| Crystal | Functional | Remark | Result |
|---|---|---|---|
| InAs0.5Sb0.5/Al0.375Ga0.625Sb on GaSb(001) | ML-HSE06 + spin-orbit coupling | this method failed a lab check | conduction-band edge of Al0.375Ga0.625Sb above that of InAs0.5Sb0.5 0.95 eV |
| In0.375Ga0.625As0.125Sb0.875/InAs0.0625P0.4375Sb0.5, (001) orientation, at the in-plane lattice constant of GaSb | ML-HSE06 + spin-orbit coupling | this method failed a lab check | conduction-band edge of InAs0.0625P0.4375Sb0.5 above that of In0.375Ga0.625As0.125Sb0.875 -0.18 eV |